Estimated by a model fitted to DFT

When Ir(111) (Fm-3m) on a GaAs(110) (F-43m) substrate is calculated with surrogate r²SCAN+rVV10 (remark: this method failed a lab check: work of separation), the work of separation is 2.48 J m-2.
When a film of Ba(110) on WSi-ended W5Si3(110) is calculated with surrogate r²SCAN+rVV10 (remark: this method has passed no lab check, and failed one on pairs that react), the work of separation is 2.08 J m-2.
We ran surrogate r²SCAN+rVV10 on CdP2(100) (Pna21) on a BaSnF6(01-12) (R-3) substrate and found that its work of separation is 0.37 J m-2.
We ran surrogate r²SCAN+rVV10 on KTaO3(110) (Pm-3m) on a TlI(001) (Cmcm) substrate and found that its work of separation is 0.52 J m-2.
When Ni2Si(100) (Pnma) on a La2GeI2(0001) (R-3m) substrate is calculated with surrogate r²SCAN+rVV10 (remark: this method failed a lab check: work of separation), the work of separation is 0.66 J m-2.
We ran surrogate r²SCAN+rVV10 on a film of Pb(111) on Pd-ended PdCoO2(0001) (remark: this method has passed no lab check, and failed one on pairs that react) and found that its work of separation is 3.32 J m-2.
When NiSb(10-10) (P63/mmc) on a SnO2(100) (P42/mnm) substrate is calculated with surrogate r²SCAN+rVV10 (remark: this method failed a lab check: work of separation), the work of separation is 0.63 J m-2.
We ran surrogate r²SCAN+rVV10 on P213 CoSi(111) on Fm-3m K2S(111) (remark: this method failed a lab check: work of separation) and found that its work of separation is 0.6 J m-2.
When Pm-3m NdZn(100) on Pm-3m LaZn(110) is calculated with surrogate r²SCAN+rVV10, the work of separation is 2.09 J m-2.
When R-3m CuInO2(11-20) on Pmc21 AlGaN2(010) [wurtzite (10-10)] is calculated with surrogate r²SCAN+rVV10, the work of separation is 1.44 J m-2.
When a film of Cu3Au(111) on quartz-type GeO2(0001) is calculated with surrogate r²SCAN+rVV10 (remark: this method failed a lab check: a work of adhesion's change between two substrates), the work of separation is 0.64 J m-2.
We ran surrogate r²SCAN+rVV10 on Pt(100) (Fm-3m) on a PbO(100) (Pbcm) substrate (remark: this method failed a lab check: work of separation) and found that its work of separation is 1.29 J m-2.
When Tm(0001) (P63/mmc) on a NbN(10-10) (P-6m2) substrate is calculated with surrogate r²SCAN+rVV10, the work of separation is 3.81 J m-2.
We ran surrogate r²SCAN+rVV10 on HfN(100) (Fm-3m) on a RbN3(001) (I4/mcm) substrate (remark: this method failed a lab check: work of separation) and found that its work of separation is 0.95 J m-2.
We ran surrogate r²SCAN+rVV10 on UO3(110) (Pm-3m) on a Tl2PtCl6(110) (Fm-3m) substrate and found that its work of separation is 0.27 J m-2.
When Hf3AlN(010) (Cmcm) on a Ta2C(01-11) (P-3m1) substrate is calculated with surrogate r²SCAN+rVV10, the work of separation is 3.99 J m-2.